Surrogate-model predictions

polar orthorhombic HfO2, Sc in place of one Hf atom paired with substitutional Si on the O sublattice by estimated HSE06 => energy lowering upon pairing, Sc_Hf(-1) + Si_O(+6) → Sc_Hf–Si_O(+5) 1.77 eV
4H-SiC (space group P63mc), interstitial Be adjacent to the N-on-C substitution by ML-HSE06 (remark: shallow levels aren't counted) => +1/0 level relative to the VBM 3.11 eV
α-Al2O3, complex of Ca in place of one Al atom and substitutional W on the Al sublattice by ML-estimated HSE06 => reaction energy gain for Ca_Al(-1) + W_Al(-1) → Ca_Al–W_Al(-2) -0.19 eV